Output of a DFT surrogate for known or invented materials.

Crystal; Symmetry; Theory; Result
rhombohedral ordered Ga0.25Al0.75BO3; R32; ML-HSE06; ion-clamped dielectric constant 3.01
Pr2MgO4; I4/mmm; ML-r2SCAN+U and HSE06; ion-clamped dielectric constant 4.12
monoclinic C6H20I4N2O2Pb; P21/c; ML-r²SCAN; ion-clamped dielectric constant 3.89
KSb(PO4)2; R-3; ML-HSE06; ion-clamped dielectric constant 2.57
C12H9Br2O4P; Pc; ML-HSE06; ion-clamped dielectric constant 2.84
orthorhombic CsRb3BaMg3Fe12O24; Pmn21; ML-HSE06; ion-clamped dielectric constant 3.45
RaTbAgTe3; Cmcm; ML-HSE06; ion-clamped dielectric constant 7.47
rhombohedral Sr4Sn3Nb2O15; R-3m; ML-r²SCAN; electronic dielectric permittivity εel (r2SCAN meta-GGA) 4.25